All values below are estimates from a machine-learned model of what the named method would give, not calculations or measurements. Some random noise has been added.

Evaluating the work of adhesion (energy per area to part the interface into relaxed surfaces, leaving the impurity where the energy is lower) for Fe(110)/Al-ended γ-LiAlO2-type LiAlO2(101) with 2.4 atoms of Zr per square nanometre between film and substrate (remark: this method failed a lab check: a work of adhesion's change between two substrates) with estimated r2SCAN+rVV10 gives 1.9 J/m².
Note on an overlayer of RuAl(110) on Y-ended aluminium diboride-type YB2(11-21) with 1.1e15 Al atoms per square centimetre at the buried interface (remark: not checked against measurements): relaxed separation work (lower of the values for leaving the impurity on the film or on the substrate) with estimated r2SCAN is 2.4 J/m².
Estimated HSE06 neutral-pair binding energy (positive when the pair is more stable than its separate neutral parts) for SnO (P4/nmm) containing the Mn_i defect and Ti occupying one Sn site as nearest neighbours: 0.9 eV.
The entry for a single Si vacancy immediately neighbouring Cr at an interstitial site in SiC (P63mc) records the estimated HSE06 defect-pair binding energy (all species neutral, positive for attraction) as 9.4 eV.
[estimated HSE06] The pair stabilization energy (energy saved by combining two neutral defects into a neutral complex) for one Zr atom in an interstitial position and substitutional Ga on the Ge site side by side in SiGe (F-43m) is 1.6 eV.
In the case of an overlayer of CoAl(110) on rock salt-type TiC(001) with 8.9 atoms/nm² of S at the buried interface (remark: this method has passed no lab check, and failed one on pairs that react), the relaxed work of separation (cost per unit area of detaching the film, with the impurity on the more favourable face) from estimated r2SCAN+rVV10 is 0.7 J/m2.
Note on a complex of O on the Si sublattice and Li occupying one Ge site at nearest-neighbour separation in SiGe, ordered as zinc blende (the real alloy is random): binding energy (neutral pair relative to its separate neutral parts, positive if bound) with estimated HSE06 is 3.2 eV.
For the incremental interstitial binding energy of the Cr_i defect bound to a monovacancy with one Se substituted in its first shell in Ge (Fd-3m) (remark: all defects neutral), estimated HSE06 yields 3.2 eV.
Estimated HSE06 puts the binding energy (drop in energy from two distant neutral defects to one neutral pair) for Si occupying one S site and substitutional Cd on the Zn site side by side in zinc-blende ZnS at 0.6 eV.
Our estimated HSE06 estimate of the pair binding energy (neutral charge states, negative if unbound) for the first-neighbour pair formed by the Br_Se substitutional defect and a single H atom replacing Se in bulk 2H-WSe2 is 1.4 eV.
We report the estimated HSE06 interstitial trapping energy (energy before capture minus energy after, neutral charge states throughout) for Si containing an extra Fe atom between lattice sites attached to the Be2V complex as 2.4 eV.
